Values estimated by a neural network for possibly hypothetical materials (not first-principles results)

ML-hybrid DFT (HSE06) run on TlMgCl3 [P63/mmc] finished: optical birefringence = 0.02
ML-r²SCANh, of the electrons alone, at long wavelengths run on Y14Ti12S45 [P312] finished: optical birefringence = 0.12
ML-r²SCAN and r²SCAN+rVV10 run on Ba2SrZn3Se6 [P-4m2] finished: optical birefringence = 0.06
ML-DFT (r2SCAN) run on Ca4BiAsO [I4mm] finished: optical birefringence = 0.10
ML-DFT (r2SCAN) run on Li3VSe2S2 [Cmm2] finished: optical birefringence = 0.08
ML-hybrid DFT (HSE06) run on UO3 (uranium trioxide) [R3c] finished: optical birefringence = 0.13
ML-r²SCAN+U and HSE06 run on Sr3BrFeO6 [R-3c] finished: optical birefringence = 0.10
ML-hybrid DFT (HSE06) run on Mg2ZnCr3O12 [I-42d] finished: optical birefringence = 0.06
ML-hybrid DFT (HSE06) run on ZnInGaSe2O2 [C2] finished: optical birefringence = 0.11
ML-DFT (r2SCAN) run on Rb2SeO4 (rubidium selenate) [Pnma] finished: optical birefringence = 0.01
ML-HSEsol, of the electrons alone, at long wavelengths run on K2HgSnSe4 [I-42m] finished: optical birefringence = 0.45
ML-r²SCAN and r²SCAN+rVV10 run on NaAgS [Cmcm] finished: optical birefringence = 0.31
ML-hybrid DFT (HSE06) run on Li2Ti2VN5 [Cc] finished: optical birefringence = 0.68
ML-r²SCANh, of the electrons alone, at long wavelengths run on TeO3 (tellurium trioxide) [P4/nmm] finished: optical birefringence = 0.10
ML-r²SCAN, of the electrons alone, at long wavelengths run on Ca4MgTeS4 [P3m1] finished: optical birefringence = 0.03
ML-hybrid DFT (HSE06) run on BiInTeO6 [P-31c] finished: optical birefringence = 0.04
ML-r²SCAN+U and HSE06 run on Ni(NO3)2·2H2O [P2_1/c] finished: optical birefringence = 0.14
ML-r²SCANh, of the electrons alone, at long wavelengths run on KLaSb4O4F16 [P4/nmm] finished: optical birefringence = 0.02
ML-HSE06, of the electrons alone, at long wavelengths run on Sr7CaSe16S5O35 [P2_12_12_1] finished: optical birefringence = 0.04
ML-r²SCAN+U and HSE06 run on Dy2InSbO7 [Imma] finished: optical birefringence = 0.02
ML-hybrid DFT (HSE06) run on SrHgSnSe4 [Ama2] finished: optical birefringence = 0.39
ML-r²SCAN and HSE06 run on MnIn2N2F12 [P4_2/nnm] finished: optical birefringence = 0.02
ML-r²SCAN+U, of the electrons alone, at long wavelengths run on Li5Cu3Hf3GeO12 [P-1] finished: optical birefringence = 0.14
ML-DFT (r2SCAN) run on Ca(OH)Br [Cmcm] finished: optical birefringence = 0.04